ML estimates:

At the ML-r2SCAN+rVV10 level, Sr3Y4Bi2O12 in C2/m shows an estimated band gap of 2.63 eV. According to ML-r2SCAN+rVV10, Fr2CaBr4 in I4/mmm has an estimated band gap of 4.77 eV.